Within ML-DFT (r2SCAN), LiHoGe in P-62m, hexagonal is found to have a bare plasma frequency ωpl of 0.76 eV. In0.25Al0.4375Ga0.3125N/Cd0.1875Zn0.8125O on Mg0.3125Zn0.6875O(0001) was studied in ML-HSE06+SOC (remark: this method failed a lab check), where its hole barrier from In0.25Al0.4375Ga0.3125N into Cd0.1875Zn0.8125O equals -0.21 eV.